Estimated by a model fitted to DFT

{"formula": "alpha-quartz GeO2", "sg": "P3121", "case": "first-neighbour pair formed by a single Cr interstitial and Se at a site normally held by O", "xc": "ML-predicted HSE06", "remark": "shallow levels aren't counted", "(+2/+1) level measured from the valence band maximum [eV]": 2.99}
{"formula": "ZB GaAs", "case": "Sn on Ga's site next to interstitial K", "xc": "ML-estimated HSE06", "fixed-charge binding energy for Sn_Ga(+1) + K_i(+1) → Sn_Ga–K_i(+2) [eV]": -0.28}
{"formula": "InGaZnO4", "sg": "P2/m", "case": "As on Ga's site next to Si on Zn's site, an ordered alloy", "xc": "ML-predicted HSE06", "remark": "shallow levels aren't counted", "transition level above valence band (+4/+2) [eV]": 2.03}
{"formula": "alpha-quartz SiO2", "sg": "P3221", "case": "Cd_Si-Li_i complex", "xc": "ML-predicted HSE06", "fixed-charge binding energy (q = 0) [eV]": 1.69}
{"formula": "polar orthorhombic HfO2", "case": "N atom occupying an O site next to Sc at a Hf site", "xc": "ML-predicted HSE06", "pair binding energy at total charge +4 [eV]": 1.57}
{"formula": "fluorite CaF2", "case": "Mn_Ca-F_i pair", "xc": "ML-predicted HSE06", "binding energy (positive if they attract) (Fermi level at the conduction band's bottom) [eV]": -0.5}
{"formula": "C", "sg": "Fd-3m", "case": "O at an interstitial site next to substitutional Mg on the C site", "xc": "ML-predicted HSE06", "binding energy of the complex formed via Mg_C(-2) + O_i(0) → Mg_C–O_i(-2) [eV]": 1.65}
{"formula": "wurtzite GaN", "case": "1NN complex of one Ti atom in place of a host Ga atom with Ba at a site normally held by Ga", "xc": "estimated HSE06", "binding energy evaluated at the valence band's top [eV]": 0.07}
{"formula": "ZrO2", "sg": "P42/nmc", "case": "interstitial Fe diffusion, tetragonal, charge +3", "xc": "estimated HSE06", "kinetic barrier to long-range diffusion [eV]": 2.32}
{"formula": "zinc-blende GaSb", "case": "Zr in place of one Ga atom paired with a Li interstitial", "xc": "ML-estimated HSE06", "binding energy with the Fermi level at mid-gap [eV]": -0.18}
{"formula": "wurtzite ZnO", "case": "La at a Zn site next to a Te atom occupying an O site", "xc": "ML-HSE06", "energy gain upon La_Zn(+1) + Te_O(+1) → La_Zn–Te_O(+2) [eV]": -0.13}
{"formula": "wurtzite BeO", "sg": "P63mc", "case": "Hf_Be-Co_i complex", "xc": "ML-estimated HSE06", "remark": "shallow levels aren't counted", "distance of the +4/+3 level below the conduction band [eV]": 6.86}